ML estimates.

With ML-DFT (r2SCAN), we obtain for the P impurity in Al at T = 750 K a free energy of segregation to grain boundaries of -0.57 eV.
With ML-r2SCAN+rVV10, we obtain for a-(Ge0.5Si0.2Te0.19Hf0.11)O2 (remark: a learned potential made the glass) a density of 4.41 g/cm³.